Cr1 O5 Sr1 V1 in #15
functional: ML-r2SCAN
predicted band gap: 1.02 eV

Fe2 O6 Sr3 in #13
functional: ML-r²SCAN+U and HSE06
static dielectric constant: 15.0